Estimates for ideal, clean interfaces

According to ML-estimated r²SCAN+rVV10, Cmcm LaRh(010) on P63/mmc NiSb(10-10) has a separation work of 2.08 J/m^2. At the ML-estimated r²SCAN+rVV10 level, hexagonal close-packed Os(0001)/monoclinic SrSiO$_3$(10-1) (remark: this method failed a lab check: work of separation) shows a separation work of 0.93 J/m^2. According to ML-estimated r²SCAN+rVV10, hexagonal NbSi$_2$(0001)/face-centered cubic Ni(111) has a separation work of 4.49 J/m^2. At the ML-estimated r²SCAN+rVV10 level, hexagonal Tm(10-10)/hexagonal Ru(10-11) shows a separation work of 4.38 J/m^2. At the ML-estimated r²SCAN+rVV10 level, CuZn(110) in contact with ZnTiO$_3$(0001) (ilmenite structure) (remark: this method failed a lab check: a work of adhesion's change between two substrates) shows an ideal work of separation (W$_{sep}$) of 1.02 J/m^2. According to ML-estimated r²SCAN+rVV10, Fm-3m Ag(111) on P63/mmc Mo2GaC(0001) has a separation work of 3.23 J/m^2. At the ML-estimated r²SCAN+rVV10 level, trigonal TiTe$_2$(0001)/orthorhombic KCuO$_2$(010) (remark: this method failed a lab check: work of separation) shows a separation work of 0.22 J/m^2. According to ML-estimated r²SCAN+rVV10, antifluorite Rh$_2$P(111)/zircon-type HfSiO$_4$(100) (remark: this method failed a lab check: work of separation) has a separation work of 0.81 J/m^2. At the ML-estimated r²SCAN+rVV10 level, Fm-3m Fe3Al(100) on Pn-3m SiC2N4(100) (remark: this method failed a lab check: work of separation) shows a separation work of 1.05 J/m^2. According to ML-estimated r²SCAN+rVV10, TaN(10-10) (P-6m2)/orthorhombic perovskite BaTiO$_3$(100) (remark: this method failed a lab check: work of separation) has a separation work of 2.01 J/m^2. At the ML-estimated r²SCAN+rVV10 level, β-Ta$_2$N(10-10)/tetragonal TiSb$_2$(112) shows a separation work of 3.31 J/m^2. According to ML-estimated r²SCAN+rVV10, fcc Cu(100)/orthorhombic SrCO$_3$(101) (remark: this method failed a lab check: work of separation) has a separation work of 0.7 J/m^2. According to ML-estimated r²SCAN+rVV10, rutile-type RuO$_2$(100)/trirutile MgSb$_2$O$_6$(100) (remark: this method failed a lab check: work of separation) has a separation work of 3.26 J/m^2. According to ML-estimated r²SCAN+rVV10, tetragonal NbTe$_4$(110)/monoclinic Ni$_5$Ge$_3$(100) has a separation work of 1.69 J/m^2. According to ML-estimated r²SCAN+rVV10, NaCl-type KH(110)/orthorhombic GdScO$_3$(001) has a separation work of 0.9 J/m^2. At the ML-estimated r²SCAN+rVV10 level, rock-salt ThGe(100)/cubic VN(100) shows a separation work of 1.69 J/m^2. At the ML-estimated r²SCAN+rVV10 level, Pb(111) in contact with Ta$_2$Si(101) (CuAl2 structure) (remark: this method has passed no lab check, and failed one on pairs that react) shows an ideal work of separation (W$_{sep}$) of 1.88 J/m^2. At the ML-estimated r²SCAN+rVV10 level, tetragonal NbAs(001)/cubic BAs(111)A (remark: this method failed a lab check: work of separation) shows a separation work of 3.54 J/m^2. According to ML-estimated r²SCAN+rVV10, rhombohedral HgIn(01-12)/rhombohedral KLaS$_2$(10-11) (remark: this method failed a lab check: work of separation) has a separation work of 0.57 J/m^2. At the ML-estimated r²SCAN+rVV10 level, cubic Ag$_2$O(110)/cubic SrTiO$_3$(110) shows a separation work of 0.89 J/m^2. According to ML-estimated r²SCAN+rVV10, tetragonal Sr$_2$Nb$_5$O$_9$(001)/cubic MgAu(110) has a separation work of 1.15 J/m^2. At the ML-estimated r²SCAN+rVV10 level, face-centered cubic Au(100)/A15 Nb$_3$Te(100) shows a separation work of 3.26 J/m^2. According to ML-estimated r²SCAN+rVV10, cubic ScSb(100)/cubic ScN(100) (remark: this method failed a lab check: work of separation) has a separation work of 0.78 J/m^2. At the ML-estimated r²SCAN+rVV10 level, Fm-3m CoSi2(111) on P63mc GaN(0001)A (remark: this method failed a lab check: work of separation) shows a separation work of 3.57 J/m^2.